Estimates from a network trained on simulations for possibly hypothetical materials (not simulated directly):

When Pd₁₅GaBi₄ in P4/mmm is calculated with ML-DFT (r2SCAN), the estimated band gap Eg is 0.0 eV.

When a-La₂₆.₈P₉.₄O₆₃.₈ is calculated with ML-DFT (r2SCAN) (remark: a learned potential made the glass), the static dielectric constant is 19.